These calculated values have been blurred a little, so none is exact

{"formula": "monoclinic HfO2", "case": "Mg on Hf's site next to S on O's site", "xc": "approximate HSE06", "fixed-charge binding energy (q = 0) [eV]": 2.18}
{"formula": "4H-SiC", "case": "B atom occupying a Si site beside a B atom occupying a C site", "xc": "approximate HSE06", "binding energy of the complex formed via B_C(-1) + B_Si(-1) → B_C–B_Si(-2) [eV]": -0.26}
{"formula": "alpha-GaN", "case": "Al on Ga's site next to S on N's site", "xc": "approximate HSE06", "equilibrium binding energy at mid-gap [eV]": 0.07}
{"formula": "corundum (Al2O3)", "case": "N on O's site next to a vacancy of Al", "xc": "approximate HSE06", "remark": "N_O–v_Al can rearrange into a lower defect; v_Al can rearrange into a lower defect", "binding energy with pair and constituents neutral [eV]": 3.8}
{"formula": "α-quartz SiO2", "case": "Sn_int in charge state +2", "xc": "approximate r2SCAN", "remark": "The lowest form's or the saddle's largest moves, in the smaller cell and then in HSE06, add up to over 0.8 Å, so HSE06's value is less sure", "rate-limiting migration barrier (along [0 0 1]) [eV]": 0}